Estimated by a model fitted to DFT

3C-SiC (space group F-43m), O on C's site next to Sb on C's site / ML-estimated HSE06 / binding energy (positive if they attract) (Fermi level at the conduction band's bottom) 1.25 eV